{"compound": "LaLu0.75Al0.25O3/KTaO3 on PrScO3(001)", "method": "an ML model of a dielectric-dependent hybrid with spin–orbit coupling", "remark": "this method failed a lab check", "band offset CBM(second layer) − CBM(first layer) [eV]": -3.1}
{"compound": "CaTiO3/La0.5Bi0.5Al0.25In0.75O3 on LaLuO3(001)", "method": "an ML model of a dielectric-dependent hybrid with spin–orbit coupling", "remark": "this method failed a lab check", "band offset CBM(second layer) − CBM(first layer) [eV]": 0.8}
{"compound": "CaZr0.5Sn0.5O3/Ca0.5Pb0.5HfO3 on SrTiO3(001)", "method": "an ML model of a dielectric-dependent hybrid with spin–orbit coupling", "remark": "this method failed a lab check", "band offset CBM(second layer) − CBM(first layer) [eV]": -0.8}
{"compound": "β-Ga2O3/β-Al1.25In0.5Ga0.25O3 on β-Al0.75Ga1.25O3(−201)", "method": "an ML model of a dielectric-dependent hybrid with spin–orbit coupling", "remark": "this method failed a lab check", "band offset CBM(second layer) − CBM(first layer) [eV]": 0.6}
{"compound": "BaTi0.5Ge0.5O3/SrTiO3 on AgNbO3(001)", "method": "an ML model of a dielectric-dependent hybrid with spin–orbit coupling", "remark": "this method failed a lab check", "band offset CBM(second layer) − CBM(first layer) [eV]": -0.8}
{"compound": "β-In0.5Ga1.5O3/β-Al1.5In0.25Ga0.25O3 on β-Ga2O3(001)", "method": "an ML model of a dielectric-dependent hybrid with spin–orbit coupling", "remark": "this method failed a lab check", "band offset CBM(second layer) − CBM(first layer) [eV]": 1.2}
{"compound": "BiGaO3/Pb0.5Ca0.5ZrO3 on Ba0.5Ca0.5GeO3(001)", "method": "an ML model of a dielectric-dependent hybrid with spin–orbit coupling", "remark": "this method failed a lab check", "band offset CBM(second layer) − CBM(first layer) [eV]": 1.1}
{"compound": "YInO3/PbZrO3 on PrScO3(001)", "method": "an ML model of a dielectric-dependent hybrid with spin–orbit coupling", "remark": "this method failed a lab check", "band offset CBM(second layer) − CBM(first layer) [eV]": -0.9}
{"compound": "KSb0.75Nb0.25O3/SrSnO3 on KNbO3(001)", "method": "an ML model of a dielectric-dependent hybrid with spin–orbit coupling", "remark": "this method failed a lab check", "band offset CBM(second layer) − CBM(first layer) [eV]": 1.4}
{"compound": "PbZrO3/PbHfO3 on Ba0.5Sr0.5Zr0.75Sn0.25O3(001)", "method": "an ML model of a dielectric-dependent hybrid with spin–orbit coupling", "remark": "this method failed a lab check", "band offset CBM(second layer) − CBM(first layer) [eV]": -0.1}
{"compound": "Sr0.5Pb0.5Zr0.25Ti0.75O3/LaScO3 on KNb0.5Sb0.5O3(001)", "method": "an ML model of a dielectric-dependent hybrid with spin–orbit coupling", "remark": "this method failed a lab check", "band offset CBM(second layer) − CBM(first layer) [eV]": 2.6}
{"compound": "β-Al0.5In0.25Ga1.25O3/β-AlIn0.5Ga0.5O3 on β-Al0.75Ga1.25O3(001)", "method": "an ML model of a dielectric-dependent hybrid with spin–orbit coupling", "remark": "this method failed a lab check", "band offset CBM(second layer) − CBM(first layer) [eV]": -0.1}
{"compound": "LaSc0.75Al0.25O3/SrSnO3 on LaLuO3(001)", "method": "an ML model of a dielectric-dependent hybrid with spin–orbit coupling", "remark": "this method failed a lab check", "band offset CBM(second layer) − CBM(first layer) [eV]": -2.8}
{"compound": "BaSnO3/LaGaO3 on PbHf0.75Sn0.25O3(001)", "method": "an ML model of a dielectric-dependent hybrid with spin–orbit coupling", "remark": "this method failed a lab check", "band offset CBM(second layer) − CBM(first layer) [eV]": 2.5}
{"compound": "AgTaO3/K0.5Ag0.5Ta0.75Sb0.25O3 on NaNbO3(001)", "method": "an ML model of a dielectric-dependent hybrid with spin–orbit coupling", "remark": "this method failed a lab check", "band offset CBM(second layer) − CBM(first layer) [eV]": 0.0}
{"compound": "Ba0.5Ca0.5Zr0.5Hf0.5O3/SrHfO3 on LaLuO3(001)", "method": "an ML model of a dielectric-dependent hybrid with spin–orbit coupling", "remark": "this method failed a lab check", "band offset CBM(second layer) − CBM(first layer) [eV]": 0.6}
{"compound": "LaSc0.25Ga0.75O3/KNb0.5Ta0.5O3 on PbZrO3(001)", "method": "an ML model of a dielectric-dependent hybrid with spin–orbit coupling", "remark": "this method failed a lab check", "band offset CBM(second layer) − CBM(first layer) [eV]": -2.8}
{"compound": "PbSn0.75Hf0.25O3/Pb0.5Ba0.5TiO3 on PbZr0.25Ti0.75O3(001)", "method": "an ML model of a dielectric-dependent hybrid with spin–orbit coupling", "remark": "this method failed a lab check", "band offset CBM(second layer) − CBM(first layer) [eV]": -0.6}
{"compound": "Ca0.5Pb0.5Hf0.25Sn0.75O3/AgNbO3 on SrZr0.75Ge0.25O3(001)", "method": "an ML model of a dielectric-dependent hybrid with spin–orbit coupling", "remark": "this method failed a lab check", "band offset CBM(second layer) − CBM(first layer) [eV]": -1.9}
{"compound": "BaTiO3/Bi0.5La0.5ScO3 on SrTiO3(001)", "method": "an ML model of a dielectric-dependent hybrid with spin–orbit coupling", "remark": "this method failed a lab check", "band offset CBM(second layer) − CBM(first layer) [eV]": 1.3}
{"compound": "β-Ga1.5In0.5O3/β-Ga1.75In0.25O3 on β-Al0.5Ga1.5O3(001)", "method": "an ML model of a dielectric-dependent hybrid with spin–orbit coupling", "remark": "this method failed a lab check", "band offset CBM(second layer) − CBM(first layer) [eV]": 0.2}
{"compound": "Ba0.5Sr0.5HfO3/AgTaO3 on SrSn0.5Ti0.5O3(001)", "method": "an ML model of a dielectric-dependent hybrid with spin–orbit coupling", "remark": "this method failed a lab check", "band offset CBM(second layer) − CBM(first layer) [eV]": -1.8}
{"compound": "La0.5Bi0.5Ga0.25Sc0.75O3/Pb0.5Sr0.5HfO3 on Sr0.5Pb0.5HfO3(001)", "method": "an ML model of a dielectric-dependent hybrid with spin–orbit coupling", "remark": "this method failed a lab check", "band offset CBM(second layer) − CBM(first layer) [eV]": 0.6}
{"compound": "β-Ga1.25Al0.75O3/β-In0.25Al0.75GaO3 on β-Ga2O3(010)", "method": "an ML model of a dielectric-dependent hybrid with spin–orbit coupling", "remark": "this method failed a lab check", "band offset CBM(second layer) − CBM(first layer) [eV]": -0.3}
{"compound": "KNb0.75Ta0.25O3/Na0.5K0.5TaO3 on AgNbO3(001)", "method": "an ML model of a dielectric-dependent hybrid with spin–orbit coupling", "remark": "this method failed a lab check", "band offset CBM(second layer) − CBM(first layer) [eV]": 0.8}
{"compound": "β-In0.5Al0.5GaO3/β-Ga1.75Al0.25O3 on β-Al1.5In0.25Ga0.25O3(−201)", "method": "an ML model of a dielectric-dependent hybrid with spin–orbit coupling", "remark": "this method failed a lab check", "band offset CBM(second layer) − CBM(first layer) [eV]": 0.1}
{"compound": "β-Al0.25In0.25Ga1.5O3/β-Ga0.5Al1.5O3 on β-Al0.25Ga1.75O3(001)", "method": "an ML model of a dielectric-dependent hybrid with spin–orbit coupling", "remark": "this method failed a lab check", "band offset CBM(second layer) − CBM(first layer) [eV]": 1.3}
{"compound": "β-Al1.5In0.25Ga0.25O3/β-In0.5Al0.5GaO3 on β-Al0.25Ga1.75O3(001)", "method": "an ML model of a dielectric-dependent hybrid with spin–orbit coupling", "remark": "this method failed a lab check", "band offset CBM(second layer) − CBM(first layer) [eV]": -0.9}
{"compound": "NaNb0.25Sb0.75O3/NaSbO3 on Ba0.5Ca0.5Hf0.25Sn0.75O3(001)", "method": "an ML model of a dielectric-dependent hybrid with spin–orbit coupling", "remark": "this method failed a lab check", "band offset CBM(second layer) − CBM(first layer) [eV]": -0.9}
{"compound": "SrSn0.75Zr0.25O3/CaSnO3 on LaScO3(001)", "method": "an ML model of a dielectric-dependent hybrid with spin–orbit coupling", "remark": "this method failed a lab check", "band offset CBM(second layer) − CBM(first layer) [eV]": -0.9}
{"compound": "Ba0.5Sr0.5Sn0.5Ti0.5O3/CaGe0.25Hf0.75O3 on KTaO3(001)", "method": "an ML model of a dielectric-dependent hybrid with spin–orbit coupling", "remark": "this method failed a lab check", "band offset CBM(second layer) − CBM(first layer) [eV]": 1.3}
{"compound": "BaSnO3/SrHf0.5Sn0.5O3 on YInO3(001)", "method": "an ML model of a dielectric-dependent hybrid with spin–orbit coupling", "remark": "this method failed a lab check", "band offset CBM(second layer) − CBM(first layer) [eV]": 3.4}